Machine-learning estimates, not calculations

{"formula": "Pb(111)/Sb₂O₃(100) (valentinite type)", "xc": "surrogate r2SCAN+rVV10", "remark": "this method failed a lab check: a work of adhesion's change between two substrates", "interface separation energy [J m⁻²]": 0.2}
{"formula": "Pmn21 Cu2MgSiSe4(010) on Pna21 ZnGeN2(100)", "xc": "surrogate r2SCAN+rVV10", "work of separation per unit area [J m⁻²]": 0.9}
{"formula": "Fm-3m ScS(100) on Pnma YCrO3(100)", "xc": "surrogate r2SCAN+rVV10", "remark": "this method failed a lab check: work of separation", "work of separation per unit area [J m⁻²]": 1.4}
{"formula": "Nb₃Ge(111)/PdHg(110) interface", "xc": "surrogate r2SCAN+rVV10", "work of separation per unit area [J m⁻²]": 2.8}
{"formula": "Ru(101̄0)/KMgF₃(100) interface", "xc": "surrogate r2SCAN+rVV10", "remark": "this method failed a lab check: work of separation", "work of separation per unit area [J m⁻²]": 0.8}
{"formula": "ZrSi₂(021)/TiAl(001) interface", "xc": "surrogate r2SCAN+rVV10", "work of separation per unit area [J m⁻²]": 3.9}
{"formula": "AlInN₂(100) [wurtzite (11-20)]/ilmenite-type CaSnO₃(011̄2) interface", "xc": "surrogate r2SCAN+rVV10", "work of separation per unit area [J m⁻²]": 2.8}
{"formula": "ScPd₃(100)/Pd₂₀Te₇(112̄0) interface", "xc": "surrogate r2SCAN+rVV10", "work of separation per unit area [J m⁻²]": 3.1}
{"formula": "P4/nmm LiOH(001) on Fm-3m BaO(100)", "xc": "surrogate r2SCAN+rVV10", "work of separation per unit area [J m⁻²]": 0.7}
{"formula": "Sr₄P₂O(101)/GeSe(100) interface", "xc": "surrogate r2SCAN+rVV10", "work of separation per unit area [J m⁻²]": 1}
{"formula": "Ta₂N(101̄0)/SmRh(110) interface", "xc": "surrogate r2SCAN+rVV10", "work of separation per unit area [J m⁻²]": 3.3}
{"formula": "ScSb(100)/AlGaN₂(100) [wurtzite (11-20)] interface", "xc": "surrogate r2SCAN+rVV10", "remark": "this method failed a lab check: work of separation", "work of separation per unit area [J m⁻²]": 0.9}